Surrogate-model predictions

At the ML-r2SCAN+rVV10 level, Pm-3n Nb3Te(111) on F-43m GaP(111)A (remark: this method failed a lab check: work of separation) shows a work of separation of 3.13 J/m². At the ML-r2SCAN+rVV10 level, RuAs2 (001)/cubic GaN (111)B shows a work of separation of 2.75 J/m². At the ML-r2SCAN+rVV10 level, Im-3m Fe(110) on I41/amd YSi2(001) shows a work of separation of 3.48 J/m². At the ML-r2SCAN+rVV10 level, Fm-3m ScSb(100) on I4/mmm CsAuCl3(112) (remark: this method failed a lab check: work of separation) shows a work of separation of 1.01 J/m². At the ML-r2SCAN+rVV10 level, VP (10-10)/YH2 (111) shows a work of separation of 1.83 J/m². At the ML-r2SCAN+rVV10 level, Pm-3m HoRh(111) on R-3m HgIn(10-14) shows a work of separation of 2.57 J/m². According to ML-r2SCAN+rVV10, NbSe2 (0001)/YSi (001) has a work of separation of 1.36 J/m². According to ML-r2SCAN+rVV10, R-3m Bi2Se3(0001) on R-3m RbLaS2(0001) has a work of separation of 0.24 J/m². At the ML-r2SCAN+rVV10 level, HfSiS (001)/Ni3Si (111) shows a work of separation of 1.36 J/m². According to ML-r2SCAN+rVV10, RuO2 (101)/AgInS2 (110) (remark: this method failed a lab check: work of separation) has a work of separation of 0.8 J/m². At the ML-r2SCAN+rVV10 level, Fe3Al2Si4 (001)/hexagonal MoS2 (0001) (remark: this method failed a lab check: work of separation) shows a work of separation of 1.15 J/m². According to ML-r2SCAN+rVV10, TmNiSb (100)/AgInTe2 (001) has a work of separation of 1.62 J/m². At the ML-r2SCAN+rVV10 level, Ti4O5 (101)/HfRu (100) shows a work of separation of 4.45 J/m². At the ML-r2SCAN+rVV10 level, P4/mbm KAlF4(001) on Fm-3m CaF2(110) shows a work of separation of 0.23 J/m². According to ML-r2SCAN+rVV10, CuAl (001)/TiSe2 (0001) has a work of separation of 1.06 J/m². According to ML-r2SCAN+rVV10, Fd-3m YRh2(100) on Fd-3m SrPd2(100) has a work of separation of 3.6 J/m². According to ML-r2SCAN+rVV10, FePt (101)/CaTe (100) (remark: this method failed a lab check: work of separation) has a work of separation of 1.23 J/m². According to ML-r2SCAN+rVV10, GaGeTe (0001)/CaO (100) has a work of separation of 0.33 J/m². At the ML-r2SCAN+rVV10 level, P63/mcm Hf5Ge3(10-10) on F-43m ZnS(110) (remark: this method failed a lab check: work of separation) shows a work of separation of 2.39 J/m². At the ML-r2SCAN+rVV10 level, Au (100)/CaNb2O4 (100) (remark: this method failed a lab check: work of separation) shows a work of separation of 1.63 J/m². According to ML-r2SCAN+rVV10, C2/m Hf2Te(001) on Fm-3m PbSe(111) (remark: this method failed a lab check: work of separation) has a work of separation of 0.82 J/m². At the ML-r2SCAN+rVV10 level, I4/mmm VNi3(101) on P6422 TaSi2(10-10) shows a work of separation of 5.13 J/m². According to ML-r2SCAN+rVV10, Bi2O2Se (103)/BaPbO3 (001) has a work of separation of 1.14 J/m². According to ML-r2SCAN+rVV10, anti-anatase-type Mo2N (101) with an Al (001) overlayer (remark: this method has passed no lab check, and failed one on pairs that react) has a work of separation of 3.18 J/m². According to ML-r2SCAN+rVV10, SrMg2Sb2 (0001)/MgB9N (0001) has a work of separation of 1.01 J/m². At the ML-r2SCAN+rVV10 level, Nb3Ge (111)/Y4C5 (010) shows a work of separation of 4.22 J/m². According to ML-r2SCAN+rVV10, ZrPtGe (100)/TiB2 (10-11) has a work of separation of 3.19 J/m². According to ML-r2SCAN+rVV10, GaAs (100)/La4Ti3O12 (10-14) has a work of separation of 1.21 J/m². At the ML-r2SCAN+rVV10 level, YGa2 (0001)/GeS (001) (remark: this method failed a lab check: work of separation) shows a work of separation of 2.48 J/m². At the ML-r2SCAN+rVV10 level, WSi2 (110)/InSe (0001) [P63/mmc] (remark: this method failed a lab check: work of separation) shows a work of separation of 0.69 J/m². At the ML-r2SCAN+rVV10 level, MgPd (111)/RbTmS2 (0001) (remark: this method failed a lab check: work of separation) shows a work of separation of 0.46 J/m². At the ML-r2SCAN+rVV10 level, Ni3Sn4 (001)/Na (100) shows a work of separation of 1.02 J/m².